compound; space group; method; intraband plasma frequency [eV]
tetragonal Ir2FeRh; P4/mmm; ML-DFT (r2SCAN); 4.76
orthorhombic AlVZnCrB; Cmcm; ML-DFT (r2SCAN); 2.09
Y5Ir4Si10; P4/mbm; ML-DFT (r2SCAN); 2.93
monoclinic Zr8In2Sb; C2/m; ML-DFT (r2SCAN); 2.15
TiAlCuRh3; P63/mmc; ML-DFT (r2SCAN); 3.79
trigonal ScW8; P3m1; ML-DFT (r2SCAN); 4.88
monoclinic ScAu2Zn2; P21/m; ML-DFT (r2SCAN); 4.30
tetragonal LaYPd2; P4/mmm; ML-DFT (r2SCAN); 5.39
Sr3Ni2Sn4; C2/m; ML-DFT (r2SCAN); 2.99
FeRhPt6; P4/mmm; ML-DFT (r2SCAN); 5.38
tetragonal Ca3Eu6Hf14As14; P4/mbm; ML-DFT (r2SCAN); 1.72
La4Zn3Ga9Pd8; P3; ML-DFT (r2SCAN); 3.63